BaY7Nb8Rh48 (P-6, no. 174) / ML-DFT (r2SCAN) / bulk modulus: 204 GPa
P63/mmc Nb2GaC(0001) on Cmc21 Si2N2O(110), fit 4 / ML-r2SCAN+rVV10 with HSE06 band edges (remark: this method failed a lab check) / electron barrier: 3.34 eV
Fm-3m NaF(100) on Pnma SnSe(100) / ML-r2SCAN+rVV10 (remark: this method failed a lab check) / work of separation: 0.26 J/m²
Am2Ti2Te5S2 (I4/mmm, no. 139) / ML-DFT (r2SCAN) / plasma frequency: 1.97 eV
MgSb2I2 (P-3m1, no. 164) / ML-hybrid DFT (HSE06) / predicted band gap: 1.30 eV
Cu2MgSiTe4 (I-42m, no. 121), La-on-Te substitution, growth conditions giving the lowest defect formation energy / ML-r2SCAN+rVV10 with HSE06 band edges (remark: further charges may be stable) / formation energy with Fermi level in mid gap: 3.58 eV
SrSiN2 (P21/c, no. 14), La-on-Sr substitution, growth conditions giving the lowest defect formation energy / ML-r2SCAN with HSE06 band edges (remark: further charges may be stable) / formation energy with Fermi level in mid gap: 0.12 eV
a-SiO2/a-HfO2 heterostructure with a ternary oxide interlayer of 75 cation% Zr and 25 cation% Hg / ML-DFT (r2SCAN) (remark: a learned potential made the glass; this method failed a lab check; the HfO2 is largely crystalline) / threshold shift: -0.457 V
amorphous Sb32As32S36 / ML-r2SCAN+rVV10 (remark: a learned potential made the glass) / density: 4.50 g/cm³
KCaCuH4 (P21/m, no. 11) / ML-HSE06 with spin-orbit coupling where it matters, averaged at 300 K, over all directions / mean hole mass in HSE06: 2.44 mₑ
hafnium ditelluride (P-3m1, no. 164), Te vacancy (v(Te)) diffusion, path: the easiest / ML-r2SCAN+rVV10 on a learned potential's paths / migration barrier: 1.64 eV
CsLi(SSe4)2 (P21/c) / ML-hybrid DFT (HSE06) / predicted band gap: 2.10 eV